{"formula": "monoclinic RaAs2O6", "sg": "C2", "case": "Ra antisite on the O site", "xc": "ML-hybrid DFT (HSE06)", "remark": "further charges may be stable", "charge-state transition level (0/−) referenced to the VBM [eV]": 3.80}
{"formula": "orthorhombic WY2O6", "sg": "P212121", "case": "vanadium substituting for W", "xc": "ML-DD-RSH-CAM", "remark": "further charges may be stable", "charge-state transition level (0/−) referenced to the VBM [eV]": 2.47}
{"formula": "orthorhombic ordered GeSe0.5S0.5", "sg": "Pmc21", "case": "Ga substituting for Ge", "xc": "ML-hybrid DFT (HSE06)", "remark": "further charges may be stable", "charge-state transition level (0/−) referenced to the VBM [eV]": 0.60}
{"formula": "MgGa2SiN4", "sg": "I-42m", "case": "Li on Mg's site", "xc": "ML-DD-RSH-CAM", "remark": "further charges may be stable", "charge-state transition level (0/−) referenced to the VBM [eV]": 1.47}
{"formula": "Hf2N2S", "sg": "P-3m1", "case": "Si on N's site", "xc": "ML-r2SCAN with HSE06 band edges", "remark": "further charges may be stable", "charge-state transition level (0/−) referenced to the VBM [eV]": 1.62}
{"formula": "rhombohedral BiSiTe3", "sg": "R-3", "case": "H substituting for Te", "xc": "ML-r2SCAN+rVV10 with HSE06 band edges", "remark": "further charges may be stable", "charge-state transition level (0/−) referenced to the VBM [eV]": 0.24}
{"formula": "orthorhombic Cu2AgPS4", "sg": "Pmn21", "case": "Ni substituting for Ag", "xc": "ML-hybrid DFT (HSE06)", "remark": "further charges may be stable", "charge-state transition level (0/−) referenced to the VBM [eV]": 1.96}
{"formula": "orthorhombic SnIn2O5", "sg": "Cmcm", "case": "Fe substituting for Sn", "xc": "ML-r2SCAN with HSE06 band edges", "remark": "further charges may be stable", "charge-state transition level (0/−) referenced to the VBM [eV]": 2.03}
{"formula": "tetragonal ordered Ba0.5Ca0.5Mg3SiN4", "sg": "I-4m2", "case": "N vacancy", "xc": "ML-DD-RSH-CAM", "remark": "further charges may be stable", "charge-state transition level (0/−) referenced to the VBM [eV]": 4.16}
{"formula": "monoclinic MgSO4·H2O", "sg": "C2/c", "case": "Cu substituting for Mg", "xc": "ML-hybrid DFT (HSE06)", "remark": "further charges may be stable", "charge-state transition level (0/−) referenced to the VBM [eV]": 4.35}
{"formula": "rhombohedral TiSrO3", "sg": "R-3", "case": "Mn substituting for Ti", "xc": "ML-hybrid DFT (HSE06)", "remark": "further charges may be stable", "charge-state transition level (0/−) referenced to the VBM [eV]": 2.84}
{"formula": "SnSb4O7", "sg": "Pmn21", "case": "C on O's site", "xc": "ML-hybrid DFT (HSE06)", "remark": "further charges may be stable", "charge-state transition level (0/−) referenced to the VBM [eV]": 1.09}
{"formula": "tetragonal CdAg2GeSe4", "sg": "I-42m", "case": "N substituting for Se", "xc": "ML-r2SCAN+rVV10 with HSE06 band edges", "remark": "further charges may be stable", "charge-state transition level (0/−) referenced to the VBM [eV]": 0.26}
{"formula": "BeSe", "sg": "P63mc", "case": "interstitial Be", "xc": "ML-r2SCAN with HSE06 band edges", "remark": "further charges may be stable", "charge-state transition level (0/−) referenced to the VBM [eV]": 3.22}
{"formula": "orthorhombic ordered Sc0.5Al0.5N", "sg": "Pmc21", "case": "Mg substituting for Al", "xc": "ML-DD-RSH-CAM", "remark": "further charges may be stable", "charge-state transition level (0/−) referenced to the VBM [eV]": 0.82}
{"formula": "trigonal ordered Mg0.5Cd0.5Te", "sg": "P3m1", "case": "Li substituting for Mg", "xc": "ML-r2SCAN+rVV10 with HSE06 band edges", "remark": "further charges may be stable", "charge-state transition level (0/−) referenced to the VBM [eV]": 0.20}
{"formula": "orthorhombic Ti3GeO8", "sg": "C222", "case": "Ga substituting for Ti", "xc": "ML-r2SCAN with HSE06 band edges", "remark": "further charges may be stable", "charge-state transition level (0/−) referenced to the VBM [eV]": 0.87}
{"formula": "trigonal Zn4Mg7PbO12", "sg": "P3m1", "case": "O self-interstitial", "xc": "ML-hybrid DFT (HSE06)", "remark": "further charges may be stable", "charge-state transition level (0/−) referenced to the VBM [eV]": 1.21}
{"formula": "orthorhombic ordered In0.5Ga0.5N", "sg": "Pmc21", "case": "C substituting for N", "xc": "ML-hybrid DFT (HSE06)", "remark": "further charges may be stable", "charge-state transition level (0/−) referenced to the VBM [eV]": 0.70}
{"formula": "rhombohedral AlCdPS", "sg": "R3m", "case": "Mg substituting for Al", "xc": "ML-r2SCAN+rVV10 with HSE06 band edges", "remark": "further charges may be stable", "charge-state transition level (0/−) referenced to the VBM [eV]": 0.34}
{"formula": "GaAs", "sg": "F-43m", "case": "Be on Ga's site", "xc": "ML-hybrid DFT (HSE06)", "remark": "further charges may be stable", "charge-state transition level (0/−) referenced to the VBM [eV]": 0.02}
{"formula": "tetragonal ordered MgSn0.5Ge0.5P2", "sg": "I-4", "case": "P vacancy", "xc": "ML-hybrid DFT (HSE06)", "remark": "further charges may be stable", "charge-state transition level (0/−) referenced to the VBM [eV]": 1.22}
{"formula": "HfNbN3O9", "sg": "P-6c2", "case": "In on Nb's site", "xc": "ML-r2SCAN with HSE06 band edges", "remark": "further charges may be stable", "charge-state transition level (0/−) referenced to the VBM [eV]": 1.42}
{"formula": "monoclinic Nb2Ca2O7", "sg": "C2/m", "case": "W substituting for Nb", "xc": "ML-hybrid DFT (HSE06)", "remark": "further charges may be stable", "charge-state transition level (0/−) referenced to the VBM [eV]": 5.19}